Rough figures, taken from calculations and perturbed at random

| Compound | Symmetry | System | Functional | Remark | Result |
|---|---|---|---|---|---|
| diamond-cubic Ge | Fd-3m | silicon on a lattice site next to sulfur on a lattice site | approximate HSE06 hybrid DFT | - | pair binding energy (neutral defects, energy released on pairing) -0.4 eV |
| wurtzite GaN | - | manganese atom occupying a gallium lattice site next to a carbon atom occupying a nitrogen lattice site | approximate HSE06 hybrid DFT | the host may rearrange around C_N(+3) | pair binding energy (Fermi energy at the valence band edge, energy released on pairing) 0.86 eV |